Approximate values from a learned model for materials that may not exist (not calculations):

## Zr4Nb2V9Pt5 [#215], neutral Vac_Nb, niobium-rich environment
ML-r²SCAN results
ΔM_net: 0.46 μ_B